Estimates for ideal, clean interfaces

ML-estimated r²SCAN+rVV10 run on Cmcm TaB(010) on I4/m Nb4N5(100) finished: work of separation = 3.5 J/m²
ML-estimated r²SCAN+rVV10 run on In (101)/AlGa3N4 (010) [wurtzite (11-20)] interface (remark: this method failed a lab check: work of separation) finished: work of separation = 1.15 J/m²
ML-estimated r²SCAN+rVV10 run on Fm-3m InTe(100) on Pm-3m PaIr3(100) finished: work of separation = 2.57 J/m²
ML-estimated r²SCAN+rVV10 run on As (0001)/MnF2 (100) interface (remark: this method failed a lab check: work of separation) finished: work of separation = 0.29 J/m²